These calculated values have been blurred a little, so none is exact

rutile GeO2, Sb_Ge substitution beside arsenic on the germanium site; approximate HSE06; thermodynamic charge transition level (+2/0) from the valence band 3.74 eV
baddeleyite-type HfO2, Lu_Hf substitution beside Lu at a Hf site; approximate HSE06 (remark: the host may rearrange around Lu_Hf–Lu_Hf(0)); ε(0/-2) − E_V 1.38 eV
rock-salt MgO, nearest-neighbour configuration of the O vacancy and F at a site normally held by O; approximate HSE06 (remark: at or just beyond a band edge in HSE06); +1/0 ionization level above the VBM 6.46 eV
alpha-Al2O3 (R-3c), complex of Si at an Al site and a Zr atom occupying an Al site; approximate HSE06; ε(0/-2) above the valence band maximum 7.62 eV
wurtzite GaN, B_Ga-Ga_i pair; approximate HSE06; transition level above valence band (+1/0) 2.71 eV
monoclinic ZrO2, nearest-neighbor pair of Ge replacing a Zr atom and Al on the Zr site; approximate HSE06 (remark: the host may rearrange around Al_Zr–Ge_Zr(+1); the host may rearrange around Al_Zr–Ge_Zr(+2)); ε(+2/+1) referenced to the valence band edge 0.57 eV
wurtzite ZnO (P63mc), silver in place of one zinc atom next to a missing zinc atom; approximate HSE06; transition level above valence band (-2/-3) 1.71 eV
anatase TiO2, Al_Ti-Nb_Ti pair; approximate HSE06; +1/0 ionization level above the VBM 0.38 eV
hexagonal La2O3, Ge_La substitutional defect and the Hf-on-La substitution on neighbouring sites; approximate HSE06 (remark: the host may rearrange around Ge_La–Hf_La(0)); transition level above valence band (+2/0) 3.04 eV
zinc-blende GaAs, Si_As substitutional defect next to one Ga atom in place of a host As atom; approximate HSE06; ε(+1/0) referenced to the valence band edge -0.01 eV
α-quartz SiO2, complex of a N atom occupying an O site and Sn at a Si site; approximate HSE06 (remark: the host may rearrange around N_O–Sn_Si(+3); N_O–Sn_Si(+3) may not be converged; the host may rearrange around N_O–Sn_Si(+2)); location of ε(+3/+2) above the valence band edge -0.08 eV
InGaZnO4 (P2/m), complex of F at a site normally held by O and substitutional W on the In site at nearest-neighbour separation, an ordered alloy; approximate HSE06 (remark: F_O–W_In(+4) may not be converged); transition level above valence band (+4/+3) 1.83 eV
zircon, ZrSiO4, La_Zr-V_O pair; approximate HSE06; location of ε(+2/+1) above the valence band edge -0.09 eV
zinc-blende InP, vacancy left by a missing In atom immediately neighbouring a vacancy left by a missing P atom; approximate HSE06; transition level for +1/0 relative to the VBM -0.19 eV
4H-SiC, complex of interstitial carbon and a substitutional vanadium impurity at the silicon site; approximate HSE06; transition level above valence band (+3/+2) 0.09 eV
silicon, nearest-neighbor pair of platinum at a silicon site and arsenic on the silicon site; approximate HSE06; ε(+1/0) above the valence band maximum 0.79 eV
bixbyite In2O3 (Ia-3), N_O substitutional defect adjacent to a single Hf atom replacing In; approximate HSE06 (remark: Hf_In–N_O(+3) has rearranged away from the named sites); thermodynamic +3/+2 level above the valence band 1.19 eV
litharge-type SnO, K_Sn substitutional defect adjacent to an empty Sn lattice site; approximate HSE06 (remark: the host may rearrange around K_Sn–v_Sn(-1); at or just beyond a band edge in HSE06); thermodynamic -1/-3 level above the valence band -0.04 eV
diamond, Mg-on-C substitution immediately neighbouring Sn at a site normally held by C; approximate HSE06; +1/0 charge-state transition energy above the VBM 0.88 eV
zinc-blende SiGe (F-43m), phosphorus on the germanium site paired with a Sb_Si substitution, an ordered alloy; approximate HSE06 (remark: P_Ge–Sb_Si(+2) can rearrange into a lower defect); +2/+1 thermodynamic level (from VBM) 0.91 eV
wurtzite AlN, Y at an Al site paired with an extra, interstitial N atom; approximate HSE06; ε(+3/+2) above the valence band maximum 0.06 eV